Approximate values from a learned model for possibly hypothetical materials (not simulated directly):

[ML-BEEF-vdW, on RPBE's structures] FrYbTe2 (R-3m), (11-20) surface: BEEF-vdW oxygen adsorption energy E_ads = 0.8 eV
[ML-r2SCAN+U and HSE06] Sr4Sn5W10O32 (P1): static dielectric constant κ = 18